Estimated by a model fitted to DFT

Task: estimate the surrogate HSE06 result for a sodium–oxygen defect pair (Na_i–O_Te) in cubic zinc telluride.
Answer: binding energy (positive if they attract) (Fermi level at the conduction band's bottom) 0.29 eV